{"compound": "AlCoMgO4", "space_group": "P4_122", "method": "ML-r2SCAN+U", "formation energy [eV/atom]": -2.56}
{"compound": "Ir6BiS13Cl", "space_group": "P1", "method": "ML-HSE06+D3", "formation energy [eV/atom]": -0.50}